| formula | space group | case | method | total energy change on exchanging the positions of two nearby atoms [eV] |
|---|---|---|---|---|
| Au5Tl | #191 | Au–Tl antisite pair, charge: 0 | ML-DFT (r2SCAN) | 1.2 |
| orthorhombic Sr2ScGaO5 | - | Ga–Sc antisite pair, charge: 0 | ML-DFT (r2SCAN) | 1.0 |
| Ca4OCl6 | #186 | Ca–Cl antisite pair, charge: 0 | ML-DFT (r2SCAN) | 5.8 |
| NdRhZn | #62 | Nd–Zn antisite pair, charge: 0 | ML-DFT (r2SCAN) | 1.8 |